Approximate values: calculated results with some random noise added.

Note on the Si0.5Ge0.5/Ge(001) heterojunction with an interfacial Ge or Si atom replaced by Be (impurity sheet density 1.55×10¹⁴ cm⁻²) (remark: the alloy is an ordered stand-in): segregation energy (from the interior of Ge) with approximate r²SCAN is 0.11 eV.
Based on approximate r²SCAN, the segregation energy (from the interior of InP) for boron sitting on aluminum or indium sites where the In0.5Al0.5As layer meets the underlying InP(001) (impurity sheet density 1.43×10¹⁴ cm⁻²) is estimated at about -0.07 eV.
Approximate HSE06 predicts the energy relative to the main interface site (in place of In, in the first atomic layer of InP) for manganese sitting on gallium or indium sites where the In0.5Ga0.5As layer meets the underlying InP(001) (impurity sheet density 1.43×10¹⁴ cm⁻²) to be 0.0 eV.
Next is Rh Σ3(112) GB + B (interstitial, site 1), where approximate r2SCAN (VASP, on a learned potential's structure, mesh ang: 32) puts the segregation energy per defect at -0.8 eV.
The table lists the approximate r²SCAN activation energy of diffusion for In migration by the vacancy mechanism in Cu (Fm-3m, fcc, on Cu's site, paired with a vacancy of Cu) as about 2.00 eV.
If you need the solute-vacancy binding energy (positive if they attract) for diffusion of the Ag_Mo-V_Mo complex in Mo (molybdenum), approximate r²SCAN gives about 0.6 eV.
The approximate r²SCAN data give the lowest energy found relative to the nearest pair (charge -1, 3.85 Å apart) for the Ga_Al-Ca_Al associate in α-alumina as -0.1 eV.
Estimated solute-vacancy binding energy (positive if they attract) for diffusion of the Ta_Ni-V_Ni complex in Ni (nickel) (approximate r²SCAN): about 0.10 eV.
The hole barrier obtained with approximate r2SCAN with HSE06 band edges for thallium on top of Ga2AsSb(110) (remark: this method failed a lab check: a barrier's change between two contacts on one III–V crystal; this method failed a lab check: a barrier's change between two nitrides or other such compounds on Si or Ge) is 0.15 eV.
For the V_O-Ta_Hf associate in monoclinic HfZrO4 (HZO) (No. 7, alloy in an ordered configuration), the binding energy (positive if they attract) (between neutral defects) at the approximate HSE06 level of theory is about 0.03 eV.
Within the approximate r2SCAN (VASP, relaxed, force limit: 0.01, k points: 4, spin orbit: False) approximation, the shift of the electron barrier for the Sb-for-Ge substitution at site 4 in plane 3 of the a-Ti0.33(Si,Ge)0.67-on-Si0.5Ge0.5 contact (coordination 1 Ti + 1 Ge + 3 Si, sample 4) takes the value about -0.38 eV.
The binding energy (positive if they attract) (between neutral defects) obtained with approximate HSE06 for N on O's site next to Y on Hf's site in monoclinic HfO2 (P21/c) is 1.11 eV.
The table lists the approximate HSE06 binding energy (positive if they attract) (between neutral defects) for the V_Sn-Na_Sn associate in tetragonal tin monoxide as about 0.08 eV.
With the approximate r²SCAN functional, the segregation energy (from the interior of Si0.75Ge0.25) for Br_i at the Si/Si0.75Ge0.25(001) heterointerface (impurity sheet density 1.66×10¹⁴ cm⁻²) (remark: the alloy is an ordered stand-in) works out to about -0.07 eV.
